These calculated values have been blurred a little, so none is exact.

In the case of monolayer BiOBr on MoSi2(110), the unrelaxed separation energy per unit area from approximate r2SCAN+rVV10 is 0.42 J m⁻².
Within the approximate HSE06 approximation, the E_CBM - E(0/-1) for a pair made of a Li substitutional on Mg and a Sc substitutional on Mg (LiMg–ScMg) in rocksalt MgO (remark: at or just beyond a band edge in HSE06) takes the value -0.41 eV.
Property: change in the band offsets of Al0.25Ga0.75As relative to GaAs; system: Sb substituting for As at the Al0.25Ga0.75As/GaAs(001) heterointerface (0.78×10¹⁴ per cm²); approximate r2SCAN value: -0.01 eV.
With approximate HSE06, the impurity energy at the interface relative to the Si interior for interstitial O at the GaP/Si(001) interface (1.69×10¹⁴ per cm²) is about -0.2 eV.
The approximate HSE06 data give the binding energy Eb (Sc(Hf)[-1] + Li(i)[0] -> (Sc(Hf)-Li(i))[-1], isolated defects minus complex) for a pair made of a Sc substitutional on Hf and Li at an interstitial site (Sc(Hf)–Li(i)) in monoclinic HfO2 (remark: some electrons of Sc_Hf–Li_i(-1) may be the host's own) as 0.51 eV.
The approximate HSE06 prediction for the site energy when replacing aluminum in the interior of In0.5Al0.5As, with the main interface site taken as zero of an interfacial Sc impurity occupying the Al, Ga or In site in the In0.5Al0.5As-on-In0.5Ga0.5As(001) heterostructure (1.44×10¹⁴ per cm²) is 0.01 eV.
